Estimated by a model fitted to DFT

Task: estimate the ML-estimated r2SCAN+rVV10 result for WP2 (021) on Hf (0001).
Answer: work of separation (WoS) 4.32 J/m2

Task: estimate the ML-estimated r2SCAN+rVV10 result for W5Si3 (101) on Pd5B2 (100).
Answer: work of separation (WoS) 4.1 J/m2

Q: What does ML-estimated r2SCAN+rVV10 give for V (110) on Cu2GeTe3 (121)?
A: The work of separation (WoS) is 2.75 J/m2.

Task: estimate the ML-estimated r2SCAN+rVV10 result for Rh (100) on Ni3B (001).
Answer: work of separation (WoS) 5.29 J/m2